Approximate values: calculated results with some random noise added.

Modelling Pt in the Ti matrix (T = 750 K) with approximate r2SCAN, one finds that the segregation free energy at grain boundaries (ΔF_seg) is -0.3 eV.
Evaluating the (−1/0) defect level above the top of the valence band for N on P's site next to N on P's site in zinc-blende GaP (F-43m) with approximate HSE06 gives about 2.00 eV.
Approximate r²SCAN+rVV10 work of separation for BiOI(001)/PtO₂(110): about 0.4 J/m2.
Next is the In₀.₁₈₇₅Al₀.₃₇₅Ga₀.₄₃₇₅N/InₓGa₁₋ₓN (x = 0.0625) heterojunction on GaN(0001), where approximate HSE06 with spin–orbit coupling puts the electron barrier from In₀.₁₈₇₅Al₀.₃₇₅Ga₀.₄₃₇₅N into In₀.₀₆₂₅Ga₀.₉₃₇₅N at 0.0 eV.
The table lists the approximate r²SCAN+rVV10 with HSE06 band edges electron barrier from La₂TiO₅ into LiBr for the LiBr(100)/La₂TiO₅(100) heterojunction as about 1.35 eV.
For the binding energy (neutral defects, isolated defects minus complex) of calcium substituting for gallium next to germanium substituting for gallium in wurtzite GaN, approximate HSE06 yields 3.3 eV.
Next is diffusion of molybdenum-site titanium via molybdenum vacancies in bcc Mo, where approximate r2SCAN puts the solute-vacancy binding energy (positive = attractive) at about -0.09 eV.
If you need the ΔE (substituting for Si in Si atomic layer 2, relative to the main interface site) for an interfacial Se_Ge or Se_Si defect in the Si₀.₇₅Ge₀.₂₅/Si(110) heterostructure (2D concentration of 1.19×10¹⁴ atoms per cm²) (remark: the alloy is an ordered stand-in), approximate r2SCAN gives about 0.06 eV.
Our approximate r2SCAN estimate of the energy difference ΔE for Ge-site substitution in bulk-like Ge, measured from the main interface site for the Cl interstitial at the interface between Ge and the Si(111) substrate (2D concentration of 1.95×10¹⁴ atoms per cm²) (remark: another sort of site lies lower) is -0.35 eV.
For Co migration by the vacancy mechanism in Ir (Fm-3m, fcc, on Ir's site, paired with a vacancy of Ir), the approximate r2SCAN diffusion activation energy is about 3.73 eV.
System: Al on Si's site next to Sn on Si's site in alpha-quartz SiO2 (P3221); functional: approximate r2SCAN; (0/+1) defect level above the top of the valence band: -0.58 eV.
For carbon substituting for oxygen next to tungsten substituting for hafnium in monoclinic HfO₂ (remark: the host may rearrange around C_O–W_Hf(+4); C_O–W_Hf can rearrange into a lower defect), the metastable (+3/+4) defect level below the bottom of the conduction band expected from approximate HSE06 is 3.18 eV.
